Estimates for ideal, clean interfaces

With estimated r2SCAN+rVV10, we obtain for the Pb(110) [Fm-3m]/NaBr(100) [Fm-3m] interface (remark: this method failed a lab check: work of separation) an interface separation energy of 0.25 J/m2. Calculations on the CaMg2Sb2(0001) [P-3m1]/Th3N4(0001) [R-3m] interface with estimated r2SCAN+rVV10 yield an interface separation energy of 1.23 J/m2. With estimated r2SCAN+rVV10, we obtain for the Pt(111) [Fm-3m]/SrCaSi(100) [Pnma] interface (remark: this method failed a lab check: work of separation) an interface separation energy of 2.35 J/m2. Calculations on the SrTe(100) [Fm-3m]/PtS(110) [P4_2/mmc] interface with estimated r2SCAN+rVV10 yield an interface separation energy of 1.12 J/m2. Calculations on the Bi2TeO6(110) [Cmce]/AgAlSe2(110) [I-42d] interface with estimated r2SCAN+rVV10 yield an interface separation energy of 1.21 J/m2. With estimated r2SCAN+rVV10, we obtain for P4/mmm CoPt(101) on P63/mmc Er(0001) an interface separation energy of 4.24 J/m2. Calculations on the NbPd3(101) [I4/mmm]/Pd13Te3(111) [Fd-3m] interface with estimated r2SCAN+rVV10 yield an interface separation energy of 4.85 J/m2. Calculations on the Ti2GaN(0001) [P6_3/mmc]/C(111) [Fd-3m] interface with estimated r2SCAN+rVV10 (remark: this method failed a lab check: work of separation) yield an interface separation energy of 7.08 J/m2. Calculations on the Pt2Si(112) [I4/mmm]/MgMoO4(110) [C2/m] interface with estimated r2SCAN+rVV10 (remark: this method failed a lab check: work of separation) yield an interface separation energy of 0.44 J/m2. With estimated r2SCAN+rVV10, we obtain for Pnnm FeAs2(001) on P42/mnm MnO2(100) an interface separation energy of 1.37 J/m2. With estimated r2SCAN+rVV10, we obtain for the Al(100) [Fm-3m]/P2O5(100) [Pnma] interface (remark: this method failed a lab check: work of separation) an interface separation energy of 0.29 J/m2. Calculations on the Ni2In3(0001) [P-3m1]/Zr3Al3C5(0001) [P6_3/mmc] interface with estimated r2SCAN+rVV10 yield an interface separation energy of 1.94 J/m2.